# Output of a DFT surrogate (not simulated directly)

compound & space group & method & result \\
\hline
LaMg$_3$Sn$_2$(10$\bar{1}$) slab & C2/m, monoclinic & ML-r2SCAN & adsorption energy of H by r2SCAN -0.43 eV \\
ZrMn$_5$Si$_2$Ge(001) slab & Amm2, orthorhombic & ML-r2SCAN & adsorption energy of N by r2SCAN -1.64 eV \\